Neural-network predictions for possibly hypothetical materials (not calculations):

At the ML-DD-RSH-CAM level, a native Be interstitial (Be_i) in HgBe3O4 in I4mm, tetragonal (remark: further charges may be stable) shows an acceptor ionization energy (0/-1) of 3.84 eV.
According to an ML model of a dielectric-dependent hybrid+SOC, Sr0.5Pb0.5ZrO3/LaLuO3 on BaSnO3(001) (remark: this method failed a lab check) has a barrier height for holes going from Sr0.5Pb0.5ZrO3 to LaLuO3 of 0.40 eV.
According to ML-r²SCAN+rVV10 with HSE06 band edges, P4/mmm MnPt(001) on Cmc21 Bi2SiO5(100), fit 3 (remark: this method failed a lab check) has an electron barrier height of 1.26 eV.
At the ML-r²SCAN, quasi-harmonic to first order level, La5RhBi2 in Pnma, orthorhombic shows a mean linear thermal expansion coefficient at 300 K from r2SCAN of 12.0 ppm/K.
At the ML-r²SCAN+rVV10 level, amorphous Ge34In55H11 at 2.418 g/cm³ (remark: a learned potential made the glass) shows a ΔE_f of 0.16 eV per atom.
According to ML-r2SCAN, Cu5Ga2Al3O10 in C2/m, monoclinic has a compression modulus of 177 GPa.
At the ML-r2SCAN level, Ge3In2S2 in R-3m, rhombohedral shows an estimated bandgap energy of 0.00 eV.
According to ML-r2SCAN, a neutral Sm vacancy defect (Vac_Sm) in Sm2Fe12P7 in P-6, hexagonal (Sm-rich) has an E_f of 3.33 eV.
According to ML-HSE06+SOC, aluminum arsenide/GaAs1−xSbx (x = 0.0625), strained to Zn0.625Cd0.375Se (001) (remark: this method failed a lab check) has a barrier height for holes going from AlAs to GaAs0.9375Sb0.0625 of -0.66 eV.
At the ML-r2SCAN level, a (0001)-oriented YPt surface in R-3m, rhombohedral shows a ΔE_ads(CO) at the r²SCAN level of -1.48 eV.
At the ML-r²SCAN+rVV10 with HSE06 band edges level, the magnesium(10-10)/single-layer α-In2Se3 (tetrahedral indium down) junction (remark: this method failed a lab check) shows an electron barrier height of 0.01 eV.
At the ML-r²SCAN+rVV10 level, β-YF3-type yttrium fluoride (001) with a lead(111) overlayer (remark: this method failed a lab check) shows a work of separation of 0.39 J m-2.